Estimated by a model fitted to DFT

surrogate r2SCAN+rVV10 run on hexagonal AlN(10-10) with a rhombohedral IrF3(01-12) overlayer finished: work of separation = 1.83 J/m²
surrogate r2SCAN+rVV10 run on trigonal Sm2O2S(01-11) with a cubic V(110) overlayer (remark: this method failed a lab check: work of separation) finished: work of separation = 2.29 J/m²
surrogate r2SCAN+rVV10 run on Ru(0001) on a VSi-ended V3Si(001) (A15 structure) substrate (remark: this method has passed no lab check, and failed one on pairs that react) finished: work of separation = 5.77 J/m²
surrogate r2SCAN+rVV10 run on monoclinic Pt3Si(11-1) with a trigonal TiTe2(0001) overlayer finished: work of separation = 1.12 J/m²
surrogate r2SCAN+rVV10 run on Au(111) on a HfSi2(111) (C49 structure) substrate (remark: this method has passed no lab check, and failed one on pairs that react) finished: work of separation = 2.29 J/m²
surrogate r2SCAN+rVV10 run on RuAl(110) on BaO-ended BaZrO3(001) (cubic perovskite structure) (remark: this method failed a lab check: a work of adhesion's change between two substrates) finished: work of separation = 0.98 J/m²
surrogate r2SCAN+rVV10 run on rhombohedral Ba3V2O8(01-12) with a monoclinic ZrTe3(10-1) overlayer (remark: this method failed a lab check: work of separation) finished: work of separation = 0.68 J/m²
surrogate r2SCAN+rVV10 run on Fddd RuGa2(001) on P4/nmm LaCuOSe(101) finished: work of separation = 1.39 J/m²
surrogate r2SCAN+rVV10 run on cubic ThNiSn(110) with an orthorhombic Zr3AlN(010) overlayer (remark: this method failed a lab check: work of separation) finished: work of separation = 3.28 J/m²
surrogate r2SCAN+rVV10 run on orthorhombic ThSe2(101) with an orthorhombic YGe(010) overlayer (remark: this method failed a lab check: work of separation) finished: work of separation = 1.16 J/m²
surrogate r2SCAN+rVV10 run on cubic PrMg2(111) with a cubic TiRe(100) overlayer finished: work of separation = 3.48 J/m²
surrogate r2SCAN+rVV10 run on Pm-3m BaMoO3(100) on F-43m HfPdSn(100) (remark: this method failed a lab check: work of separation) finished: work of separation = 1.75 J/m²
surrogate r2SCAN+rVV10 run on cubic MgSe2(110) with a trigonal ZrS2(0001) overlayer finished: work of separation = 0.25 J/m²
surrogate r2SCAN+rVV10 run on rhombohedral B(10-11) with a trigonal MgBe2N2(0001) overlayer finished: work of separation = 2.37 J/m²
surrogate r2SCAN+rVV10 run on cubic BN(100) with a cubic TmAu(100) overlayer (remark: this method failed a lab check: work of separation) finished: work of separation = 3.79 J/m²
surrogate r2SCAN+rVV10 run on trigonal TiS2(0001) with a rhombohedral CrI3(0001) overlayer finished: work of separation = 0.28 J/m²